ML-DFT-r2SCAN gives Mn3Be2Cr16Co3Se32 [R3m] a sound velocity vT (shear mode) of 2.49 km s⁻¹.
ML-r2SCAN+U gives Gd3UO4Cl4 [Pmm2] a sound velocity vT (shear mode) of 2.32 km s⁻¹.
ML-DFT-r2SCAN predicts that MgZr2TeO8 [Cmmm] has a sound velocity vT (shear mode) of 4.16 km s⁻¹.
ML-DFT-r2SCAN predicts that Ag2InAlO4 [P312] has a sound velocity vT (shear mode) of 2.40 km s⁻¹.
ML-DFT-r2SCAN predicts that CaLa2Zn4Sn4 [Immm] has a sound velocity vT (shear mode) of 2.40 km s⁻¹.
ML-DFT-r2SCAN predicts that CuAs2O6 [Cm] has a sound velocity vT (shear mode) of 2.93 km s⁻¹.
ML-DFT-r2SCAN predicts that La2Zn3In4Sn2 [Cmmm] has a sound velocity vT (shear mode) of 2.02 km s⁻¹.
ML-DFT-r2SCAN gives Ca4InHg3 [Pm-3] a sound velocity vT (shear mode) of 1.79 km s⁻¹.
ML-r2SCAN+U predicts that VN3O9 [Cc] has a sound velocity vT (shear mode) of 2.00 km s⁻¹.
ML-DFT-r2SCAN gives Li5GaTe4 [P2_1/m] a sound velocity vT (shear mode) of 1.63 km s⁻¹.
ML-r2SCAN+rVV10 gives Y8Sn3GeTe3S [Cmmm] a sound velocity vT (shear mode) of 2.64 km s⁻¹.
ML-DFT-r2SCAN gives La2RuGe2 [C2/m] a sound velocity vT (shear mode) of 2.14 km s⁻¹.
ML-DFT-r2SCAN gives ScRuB [P-62m] a sound velocity vT (shear mode) of 4.08 km s⁻¹.
ML-DFT-r2SCAN gives LaIr6Ge4 [P-6m2] a sound velocity vT (shear mode) of 2.53 km s⁻¹.
ML-DFT-r2SCAN gives Mn3Al2Ge [Cmmm] a sound velocity vT (shear mode) of 3.56 km s⁻¹.
ML-DFT-r2SCAN gives Ba2FeN3 [C2/c] a sound velocity vT (shear mode) of 2.30 km s⁻¹.